Values estimated by a neural network for possibly hypothetical materials (not simulated directly).

ML-r²SCAN+rVV10 run on Pb(111) on Ta-ended Ta2N(0001) (ε-Fe2N structure) (remark: this method failed a lab check) finished: ideal work of separation = 2.7 J m-2
ML-r²SCAN+rVV10 run on Cu(001) in contact with VSi₂(0001) (C40 structure) (remark: this method failed a lab check) finished: ideal work of separation = 3.3 J m-2
ML-r²SCAN+rVV10 run on CuZn(110) in contact with TiO₂(110) (rutile structure) (remark: this method failed a lab check) finished: ideal work of separation = 1.1 J m-2
ML-r²SCAN+rVV10 run on La(111) on ZrO2(210) (polar orthorhombic hafnia structure) (remark: this method failed a lab check) finished: ideal work of separation = 1.7 J m-2
ML-r²SCAN+rVV10 run on Cd(0001) in contact with Mo-terminated MoB₂(0001) (rhombohedral MoB₂ structure) (remark: this method failed a lab check) finished: ideal work of separation = 2.8 J m-2
ML-r²SCAN+rVV10 run on Au(001) on CaMoO4(001) (scheelite structure) (remark: this method failed a lab check) finished: ideal work of separation = 0.5 J m-2
ML-r²SCAN+rVV10 run on RuAl(110) in contact with Al₂O₃(01−12) (corundum structure) (remark: this method failed a lab check) finished: ideal work of separation = 1.5 J m-2
ML-r²SCAN+rVV10 run on Al₃Sc(111) in contact with LiTaO₃(11−20) (lithium niobate structure) (remark: this method failed a lab check) finished: ideal work of separation = 1.5 J m-2